Estimates for ideal, clean interfaces

| Compound | Functional | Remark | Work of separation (WoS) [J/m^2] |
|---|---|---|---|
| film of hexagonal CdSe(0001)A on cubic CdS(111)A | ML-r2SCAN+rVV10 | - | 1.1 |
| Im-3m Ra(110) on Pmc21 AlGaN2(010) [wurtzite (10-10)] | ML-r2SCAN+rVV10 | this method failed a lab check: work of separation | 1.4 |
| film of hexagonal Nb$_{5}$N$_{6}$(0001) on trigonal Mg$_{3}$Sb$_{2}$(0001) | ML-r2SCAN+rVV10 | this method failed a lab check: work of separation | 2 |
| film of B2 NdCd(111) on rhombohedral Cs$_{2}$O(0001) | ML-r2SCAN+rVV10 | this method failed a lab check: work of separation | 0.6 |
| P63/mmc Co(10-10) on Pm-3m TiIr3(100) | ML-r2SCAN+rVV10 | - | 4.8 |
| film of tetragonal HfSiS(001) on face-centered cubic Pt(100) | ML-r2SCAN+rVV10 | - | 2.1 |
| film of chalcopyrite MgGeP$_{2}$(001) on tetragonal PbTiO$_{3}$(100) | ML-r2SCAN+rVV10 | - | 1.2 |
| R-3m PtCoO2(01-12) on Fm-3m NiO(100) | ML-r2SCAN+rVV10 | this method failed a lab check: work of separation | 2 |
| film of C11b TaNi$_{2}$(110) on hexagonal Ru(10-10) | ML-r2SCAN+rVV10 | - | 5.8 |
| film of tetragonal Cu$_{2}$CdGeSe$_{4}$(001) on tetragonal RbN$_{3}$(112) | ML-r2SCAN+rVV10 | - | 0.4 |
| film of CsCl-type TiRe(110) on hexagonal MoTe$_{2}$(0001) | ML-r2SCAN+rVV10 | this method failed a lab check: work of separation | 2 |
| film of B2 YbIn(111) on cubic YMg(100) | ML-r2SCAN+rVV10 | - | 2.3 |
| film of tetragonal Nb$_{3}$B$_{2}$(100) on CaF2-type NiSi$_{2}$(110) | ML-r2SCAN+rVV10 | - | 3.5 |
| film of tetragonal MgH$_{2}$(100) on orthorhombic ThSe$_{2}$(101) | ML-r2SCAN+rVV10 | - | 0.7 |
| R-3m PtTe(0001) on Pnma Sr2Sn(101) | ML-r2SCAN+rVV10 | this method failed a lab check: work of separation | 1.3 |
| F-43m ZnTe(100) on P4/nmm LaCuOSe(102) | ML-r2SCAN+rVV10 | - | 0.6 |